Compound & Symmetry & Case & Functional & Result \\
\hline
cesium copper telluride Cs2Cu5Te5 & Cmcm & (0 1 1)-oriented surface & ML-DFT-r2SCAN & surface energy γ 0.20 J/m^2 \\
W4K5SbO16 & P-1 & - & ML-DFT-r2SCAN & predicted electronic band gap 4.05 eV \\
calcium platinum nitride Ca6Pt2N & P21/c & - & ML-DFT-r2SCAN & shear modulus G 19.8 GPa \\
AlTaS4 & C2/m & - & ML-GW (G0W0 from r2SCAN) & predicted electronic band gap 0.97 eV \\